Machine-learning estimates, not calculations

Task: estimate the surrogate HSE06 result for the nearest-neighbour configuration of an interstitial Cr atom and a single Ga atom replacing O in α-Al2O3 (R-3c) (remark: shallow levels aren't counted).
Answer: +8/+7 ionization level above the VBM 0.83 eV

Q: What does ML-estimated r2SCAN give for Mn_int^+1 in polar orthorhombic HfO2?
A: The migration barrier is 2.37 eV.

Task: estimate the ML-estimated HSE06 result for the nearest-neighbour configuration of an extra Cr atom between lattice sites and the Si vacancy in silicon (remark: shallow levels aren't counted).
Answer: depth of the 0/-1 level below the CBM 0.39 eV

Q: What does ML-estimated HSE06 give for Mo on the Ga sublattice adjacent to one H atom in an interstitial position in zinc-blende GaAs (F-43m)?
A: The association energy for Mo_Ga(0) + H_i(-1) → Mo_Ga–H_i(-1) is 0.67 eV.